Compound, Symmetry, Method, Remark, Result
NaCl-type radium oxide, -, ML-r2SCAN+rVV10, -, hole effective mass mp* 0.94 m₀
film of B2 HoRh(110) on cubic zinc selenide (100), -, ML-r2SCAN+rVV10, this method failed a lab check, W_sep 1.82 J m-2
orthorhombic SrFe2O(BO3)2, Pbam, ML-r2SCAN+U+rVV10, -, estimated E_gap 2.63 eV
orthorhombic RbBe4Ag2Sb5I4, Cmc21, ML-r2SCAN+rVV10, -, hole effective mass mp* 0.56 m₀
amorphous SiO2/HfO2 with an oxide layer of 75% La and 25% Na, -, ML-r²SCAN, a learned potential made the glass; this method failed a lab check; the HfO2 is largely crystalline, Vth shift -0.968 V
hexagonal YMnCo4, P-6m2, ML-PBEsol, -, ρ(300 K) 27.7 μΩ·cm
"In0.3125Ga0.6875As0.1875Sb0.8125/Mg0.5Zn0.5Te heterojunction, coherently strained to (001)-oriented CdTe", -, ML-HSE06+SOC, this method failed a lab check, ΔEc (second layer relative to the first layer) 1.22 eV
monoclinic NaZnAl2N3, C2/m, ML-HSE06, -, estimated E_gap 3.04 eV
AlBi2O4I, P4/mmm, ML-HSE06, -, estimated E_gap 2.16 eV
orthorhombic La2Ni(100) surface, Pnma, ML-r²SCAN, -, E_vac − EF 2.50 eV
"sodium tantalate/Ba0.5Pb0.5Sn0.5Ti0.5O3 heterojunction, coherently strained to (001)-oriented Ba0.5Sr0.5TiO3", -, an ML model of a dielectric-dependent hybrid+SOC, this method failed a lab check, ΔEc (second layer relative to the first layer) 0.39 eV
Fr4Mg2InAs2Au, P1, ML-HSE06, -, estimated E_gap 0.83 eV